Estimated by a model fitted to DFT

MgO in Fm-3m, N in interstitial configuration carrying total charge +3, rock-salt by ML-predicted r2SCAN => migration barrier 1.33 eV
HfO2, As substituting O and migrating via a O vacancy with charge -1, polar orthorhombic by ML-r2SCAN => migration enthalpy 2.98 eV
Al in Fm-3m, substitutional As on the Al sublattice diffusing with a Al vacancy, fcc by ML-estimated r2SCAN => diffusion barrier 0.83 eV
hafnon, HfSiO4, vacancy-mediated C_O (V_O partner), q = +2 by estimated r2SCAN => energy barrier for diffusion (excluding formation) 2.29 eV
silicon, Ni_Si–V_Si complex in charge state 0 by ML-estimated r2SCAN => kinetic barrier to long-range diffusion 1.2 eV
GeO2 in P42/mnm, diffusing Br interstitials carrying total charge -1, rutile by ML-estimated r2SCAN => energy barrier for diffusion (excluding formation) 0.4 eV
SiC in P63mc, Re migration by the vacancy mechanism, 4H, on C's site, paired with a vacancy of C, charge -1 by ML-estimated r2SCAN => diffusion barrier 4.16 eV
ZrO2, Ge(i) in the 0 charge state, tetragonal by estimated HSE06 => migration energy 1.25 eV
yttrium oxide (Y2O3) in Ia-3, No. 206, interstitial vanadium diffusion, bixbyite, q = +1 by ML-r2SCAN meta-GGA => migration barrier 1.68 eV
GaSb in F-43m, Ba migration by the interstitial mechanism, zinc-blende, charge +2 by ML-HSE06 => migration energy 1.3 eV
NiSi, interstitially diffusing H, orthorhombic by ML-predicted r2SCAN => migration barrier 0.53 eV
zinc-blende GaP, As interstitial [0] by ML-r2SCAN => migration barrier 0.57 eV
LiTaO3 in R3c, Ge migration by the interstitial mechanism, rhombohedral, charge 0 by ML-estimated HSE06 => hopping barrier for long-range diffusion 0.82 eV
AlAs in F-43m, nitrogen migration by the interstitial mechanism, zinc-blende, charge +1 by estimated HSE06 => migration enthalpy 1.63 eV
zinc-blende BAs, Mn(B) diffusing via V(B) [+2] by surrogate HSE06 => migration barrier 4.02 eV
CdTe in F-43m, Cd-site Mn with an adjacent Cd vacancy [-3], zinc-blende by ML-predicted r2SCAN => energy barrier for diffusion (excluding formation) 1.2 eV